All values below are estimates from a machine-learned model of what the named method would give, not calculations or measurements. Some random noise has been added.

Question: For a defect pair in single-layer MoSe2 with one vanadium atom adsorbed on the sheet next to the chlorine adatom, what is the defect binding energy (pair and separate parts all uncharged, positive means bound) in surrogate HSE? Answer: 3.04 eV.
The short answer is that the surrogate HSE binding energy (positive if they attract) (between neutral defects) for a fluorine interstitial complexed with a boron atom occupying a gallium lattice site in GaAs is 0.63 eV.
The surrogate r²SCAN number for the best-site segregation energy (interface minus semiconductor interior) of bismuth on the Si sublattice at the buried interface of ScPd3-covered Si(001) (remark: an idealized interface) is -1.3 eV.
As for the interface between Cu(111) and Ti-terminated 211 MAX-type Ti2SC(0001) containing 0.58 ML of sulfur (remark: this method has passed no lab check, and failed one on pairs that react), the separation energy per unit area (after relaxation, impurity kept on the side that minimizes the energy) with surrogate r²SCAN+rVV10 comes out at 1.55 J m-2.
Going by surrogate HSE, the binding energy Eb (positive = bound) for neutral pair from neutral constituents for the barium–tantalum complex (Ba_Si–Ta_i) in diamond cubic Si should be 2.5 eV.
Surrogate r²SCAN | Bi(0001) on wurtzite-type GaN(10-10) with sulfur at 11.4 atoms per nm² trapped beneath the film (remark: not checked against measurements) | relaxed adhesion energy (work per area to split the interface, minimized over which surface keeps the impurity) | 0.3 J m-2
Result for Nb(110) on BaO-terminated cubic perovskite-type BaTiO3(001) with fluorine at an areal density of 13.7 nm^-2 where the two meet (remark: not checked against measurements), surrogate r²SCAN level, relaxed work of separation (cost per unit area of detaching the film, with the impurity on the more favourable face): 0.8 J m-2.
Applied to Al on Ge's site next to N on Ge's site in diamond-cubic Ge (Fd-3m), surrogate HSE gives the binding energy (positive if they attract) (between neutral defects) as 1.8 eV.
The predicted work of separation (relaxed, with the impurity staying on whichever surface gives the lower energy) for Tl(0001)/Zr-terminated 211 MAX-type Zr2SnC(0001) with hydrogen at a coverage of 1 ML between film and substrate (remark: this method has passed no lab check, and failed one on pairs that react), using surrogate r²SCAN+rVV10, is 0.5 J m-2.
For reference, the surrogate r²SCAN+rVV10 relaxed separation work (lower of the values for leaving the impurity on the film or on the substrate) for NiAl(110) on N-terminated ε-Fe2N-type Ta2N(-12-11) with 3.9e14 atoms/cm² of chlorine where the two meet (remark: this method has passed no lab check, and failed one on pairs that react) is 0.20 J m-2.
Evaluating the binding energy (positive if they attract) (between neutral defects) for the (H_O + Na_i) complex in rutile TiO2 (P42/mnm) with surrogate HSE gives 1.7 eV.
